These calculated values have been blurred a little, so none is exact

monoclinic HfO2, nearest-neighbor pair of an extra, interstitial N atom and Si on the Hf site by approximate HSE06 (remark: N_i can rearrange into a lower defect) => binding energy with pair and constituents neutral 1.12 eV
4H-SiC, complex of substitutional As on the Si site and substitutional Al on the Si site at nearest-neighbour separation by approximate HSE06 => defect-pair binding energy for Al_Si(-1) + As_Si(+1) → Al_Si–As_Si(0) 0.24 eV
wurtzite GaN (space group P63mc), C at a Ga site paired with a P atom occupying a N site by approximate HSE06 (remark: C_Ga–P_N(+1) can rearrange into a lower defect; C_Ga–P_N can rearrange into a lower defect) => binding energy (positive if they attract) (between neutral defects) 2.04 eV
α-Al2O3, Ca substituting for Al next to Y substituting for Al by approximate HSE06 => binding energy (positive if they attract) (Fermi level at mid-gap) -0.51 eV
HfZrO4 (space group Pc), nearest-neighbour pair of Al at a site normally held by Zr and a vacancy left by a missing O atom, an ordered alloy by approximate HSE06 => binding energy of the pair in charge state 0 0.57 eV
beta-Ga2O3 (space group C2/m), Si substituting for Ga as a nearest neighbour of an empty O lattice site by approximate HSE06 (remark: Si_Ga–v_O(+3) has rearranged away from the named sites) => position of the +3/+1 level above the VBM 2.75 eV